Approximate values from a learned model for real and hypothetical materials (not calculations).

We ran ML-DFT (r2SCAN) on V_P^{×} in monoclinic CeP5 (P21/m, #11) (P-rich) and found that its E_form is 1.22 eV.